Formula & Theory & Remark & Electron Schottky barrier [eV] \\
\hline
Pd$_3$Sn(111) [Pm$\bar{3}$m] on top of La$_2$O$_2$Se(0001) [P$\bar{3}$m1] & ML-r²SCAN+rVV10 with HSE06 band edges & this method failed a lab check & 1.91 \\
PtGe(101) [Pnma] on top of LaSF(101) [P4/nmm], coincidence cell 3 & ML-r²SCAN+rVV10 with HSE06 band edges & this method failed a lab check & 0.24 \\
MoO$_2$(100) [P4$_2$/mnm] on top of LiI(100) [Fm$\bar{3}$m] & ML-r²SCAN+rVV10 with HSE06 band edges & this method failed a lab check & 4.40 \\
TaB(010) [Cmcm] on top of Sb$_2$Te$_3$(0001) [R$\bar{3}$m] & ML-r²SCAN+rVV10 with HSE06 band edges & this method failed a lab check & -0.16 \\